Surrogate-model predictions

The Li(Cu)–Ga(Cu) pair in cuprite Cu2O was studied in ML-DFT-HSE06, where its pairing energy (Ga(Cu)^0 + Li(Cu)^0 ⇌ (Ga(Cu)-Li(Cu))^0, positive if bound) equals 0.03 eV.

The Sn(Ge)–Na(Ge) pair in diamond-cubic Ge was studied in ML-DFT-HSE06, where its pairing energy (Na(Ge)^-2 + Sn(Ge)^0 ⇌ (Na(Ge)-Sn(Ge))^-2, positive if bound) equals 0.14 eV.

Within estimated DFT-HSE06, the La(Sn)–As(O) pair in rutile SnO2 in No. 136 (remark: shallow levels aren't counted) is found to have a charge-state transition level (+5/+4) under the CBM of 2.49 eV.

The complex formed by a vanadium interstitial defect and a Ni interstitial defect in hexagonal La2O3 was studied in ML-DFT-HSE06 (remark: shallow levels aren't counted), where its charge-state transition level (+4/+3) referenced to the VBM equals 2.32 eV.

Within estimated DFT-r2SCAN, As migration by the interstitial mechanism in SiO2 in P3221 (α-quartz, charge +3) is found to have a migration barrier of 0.53 eV.

The S(Si)–P(C) pair in 4H-SiC was studied in ML-DFT-HSE06, where its pairing energy (neutral pair from neutral constituents, positive if bound) equals 1.12 eV.

Within ML-predicted DFT-HSE06, the Sc(Hf)–La(Zr) pair in ordered Hf0.5Zr0.5O2 in No. 7 (ordered alloy) is found to have a pairing energy (n-type limit, EF = Ec, positive if bound) of -0.1 eV.

The N(i)–C(Zr) pair in monoclinic ZrO2 in No. 14 was studied in ML-predicted DFT-HSE06 (remark: shallow levels aren't counted), where its charge-state transition level (−3/−4) referenced to the VBM equals 4.74 eV.

Within estimated DFT-HSE06, Zr(i) migration in BeO in No. 186 (wurtzite, +2 charge state) is found to have a migration barrier of 1.98 eV.

Ca on Al's site next to interstitial O in α-Al2O3 in R-3c was studied in surrogate DFT-HSE06, where its pairing energy (neutral pair from neutral constituents, positive if bound) equals 1.56 eV.

W on Mo's site next to interstitial Cu in 2H-MoS2 in P63/mmc was studied in estimated DFT-HSE06 (remark: shallow levels aren't counted), where its charge-state transition level (0/−1) referenced to the VBM equals 1.42 eV.

Hf(i) migration in SnO in No. 129 (tetragonal, +4 charge state) was studied in ML-predicted DFT-r2SCAN, where its migration barrier equals 1.38 eV.

The complex formed by a vanadium interstitial defect and a Be interstitial defect in InGaZnO4 in No. 10 (ordered alloy) was studied in surrogate DFT-HSE06, where its pairing energy (neutral pair from neutral constituents, positive if bound) equals 0.64 eV.

Within estimated DFT-HSE06, Al on C's site next to In on C's site in C in Fd-3m (remark: shallow levels aren't counted) is found to have a charge-state transition level (0/−1) referenced to the VBM of 3.82 eV.

Within ML-estimated DFT-r2SCAN, Mn(i) migration in Si2N2O in No. 36 (orthorhombic, +1 charge state) is found to have a migration barrier of 0.37 eV.

Within surrogate DFT-HSE06, the Ni(i)–H(i) pair in zinc blende CdTe (remark: shallow levels aren't counted) is found to have a charge-state transition level (+1/−1) referenced to the VBM of 1.29 eV.

Within ML-estimated DFT-HSE06, W on Ga's site next to interstitial F in beta-Ga2O3 in C2/m is found to have a pairing energy (EF = Ev + Eg/2, positive if bound) of 1.17 eV.

Within surrogate DFT-HSE06, Be on Zn's site next to F on O's site in wurtzite ZnO in P63mc is found to have a pairing energy (Be(Zn)^0 + F(O)^+1 ⇌ (Be(Zn)-F(O))^+1, positive if bound) of 0.21 eV.

The Mg(B)–C(N) pair in h-BN was studied in ML-predicted DFT-HSE06, where its pairing energy (neutral pair from neutral constituents, positive if bound) equals 1.25 eV.

The Sc(Hf)–N(O) pair in monoclinic HfO2 in No. 14 was studied in ML-estimated DFT-HSE06, where its pairing energy (N(O)^+4 + Sc(Hf)^0 ⇌ (N(O)-Sc(Hf))^+4, positive if bound) equals 1.66 eV.

Within ML-estimated DFT-r2SCAN, Sb(i) migration in AlAs in No. 216 (zinc-blende, -1 charge state) is found to have a migration barrier of 1.08 eV.

Interstitial vanadium diffusion in ZnTe in No. 216 (zinc-blende, +1 charge state) was studied in ML-DFT-r2SCAN, where its migration barrier equals 0.84 eV.

Within ML-predicted DFT-HSE06, C on O's site next to interstitial Ni in bixbyite In2O3 in Ia-3 (remark: shallow levels aren't counted) is found to have a charge-state transition level (+4/+2) referenced to the VBM of 1.88 eV.

Within ML-predicted DFT-HSE06, the O(i)–Zr(Si) pair in beta-Si3N4 in No. 176 is found to have a pairing energy (neutral pair from neutral constituents, positive if bound) of 0.95 eV.

The Zr(Ti)–Sr(Ti) pair in rutile (TiO2) was studied in ML-estimated DFT-HSE06 (remark: shallow levels aren't counted), where its charge-state transition level (0/−2) referenced to the VBM equals 0.71 eV.

Within surrogate DFT-HSE06, a vacancy of Ga next to interstitial Cu in wurtzite GaN in P63mc (remark: shallow levels aren't counted) is found to have a charge-state transition level (−1/−2) under the CBM of 1.03 eV.

Within ML-predicted DFT-HSE06, the H(i)–W(Al) pair in wurtzite AlN in No. 186 (remark: shallow levels aren't counted) is found to have a charge-state transition level (+1/0) referenced to the VBM of 3.22 eV.

The Ta(Sc)–Ga(Sc) pair in cubic Sc2O3 in No. 206 was studied in ML-DFT-HSE06 (remark: shallow levels aren't counted), where its charge-state transition level (+2/0) under the CBM equals 1.1 eV.

The Na(Ca)–Ge(Ca) pair in fluorite CaF2 was studied in ML-predicted DFT-HSE06, where its pairing energy (Ge(Ca)^+2 + Na(Ca)^0 ⇌ (Ge(Ca)-Na(Ca))^+2, positive if bound) equals 0.48 eV.

Within ML-estimated DFT-HSE06, the Ni(i)–Ga(O) pair in rutile GeO2 (remark: shallow levels aren't counted) is found to have a charge-state transition level (+7/+5) referenced to the VBM of 0.47 eV.

Within ML-DFT-HSE06, the Li(i)–F(i) pair in diamond cubic Si (remark: shallow levels aren't counted) is found to have a charge-state transition level (+2/0) referenced to the VBM of 0.29 eV.

Within ML-DFT-HSE06, the Na(W)–Cl(Se) pair in 2H-WSe2 is found to have a pairing energy (n-type limit, EF = Ec, positive if bound) of 1.95 eV.